Estimates, from a fitted model

Columns: ML-estimated band gap [eV]; ML-estimated thermal conductivity [W/(m K)]; ML-estimated Debye temperature [K]; ML-estimated volume per atom V₀ [Å³]
K0.3Li0.7AlTe2 = 2.54 1.30 180 29.4
Ga1.92Si0.08O3 [C2/m] = 5.06 9.5 560 10.54
TlCoSe2 = 0.51 1.15 179 22.0
Ba2Gd0.94La0.06InTe5 = 1.38 0.61 166 35.6
Zr0.12Hf1.88Pt2GaSb = 1.09 4.69 284 19.84
NaYb(VS3)2 = 0.70 1.20 274 19.48
KO8PSe2 = 4.47 1.75 298 14.54
CsTa0.94Nb0.06Se2O7 = 4.32 1.37 254 16.93
B0.88Ga1.12O3 = 5.79 13.5 723 8.64
NaCu3Pb2O6 = 1.27 2.19 264 13.67
Ca3GaP3 = 1.41 2.47 381 23.2
I2PdO2 = 1.02 2.56 176 21.2
K5TbSCl12 = 3.48 0.62 189 28.6
Tl2Ga2Te3Se = 1.03 0.51 149 29.3
Pb0.87Sr0.13Te = 0.48 1.10 170 33.7
Li0.8Na2.2SeH = 3.73 1.94 360 17.15